Values estimated by a neural network for known or invented materials (not simulated directly):

[ML-HSE06 hybrid DFT] orthorhombic CsS4SiY (P212121, #19): predicted band gap = 3.9 eV
[ML-HSE06 hybrid DFT] K3Ni2CoF9 (P-3m1): predicted band gap = 5.1 eV